Machine-learning estimates, not calculations

hexagonal lanthanum sesquioxide, migration of the Cl(O)–Vac(O) pair, charge state +3 | estimated r²SCAN | migration barrier: 1.38 eV